* AgBr5KY (space group C2/c): ML-r2SCAN+rVV10 shifted to the HSE06 gap Abbe number 27
* barium zirconium sulfide (space group Pnma), at 300 K: ML-r²SCAN lattice thermal diffusivity 1.1 mm²/s
* BiBr2NdO2 (space group P4mm), at 300 K: ML-r²SCAN lattice thermal conductivity (c) 1.0 W/(m K)
* FeIrN (space group P6_3mc): ML-r²SCAN magnetic moment 0.00 μB/atom
* Al2Ba3P4 (space group C2/m): ML-r2SCAN+rVV10 shifted to the HSE06 gap estimated onset above band gap 0.44 eV
* Al2AsSc5 (space group I4/mcm): ML-r²SCAN interband ε2 (5 eV) 8.0
* GaO6Y3 (space group Cmc2_1): ML-r2SCAN shifted to the HSE06 gap refractive index at long wavelengths 1.9
* AlAs/Al0.0625Ga0.9375N on In0.125Ga0.875N(0001): ML-HSE06 + spin-orbit coupling estimated second layer's gap 2.8 eV